Values estimated by a neural network for possibly hypothetical materials

ML-r2SCAN meta-GGA predicts that a neutral $\mathrm{V_{Sc}}$ center in Sc$_{4}$Rh$_{7}$Bi$_{6}$ (space group Im-3m) (Sc-rich) has a formation enthalpy of 2.29 eV.
an ML model of the study of adsorption in HSE06+D4 (starting from r2SCAN's structures) gives the (011) surface of Sn2PtO6 (space group Pnnm) a ΔE$_{ads}$ of N (HSE06-D4) of 2.17 eV.
ML-r2SCAN meta-GGA gives the (001) surface plane of La$_{2}$TlIn (space group P4/mmm) a work function Φ of 3.55 eV.
ML-r2SCAN with HSE06 band edges predicts that the Y$_{5}$Si$_{3}$/Ge (111) metal-semiconductor junction (remark: this method failed a lab check) has a Schottky barrier Φ$_{n}$ of 0.39 eV.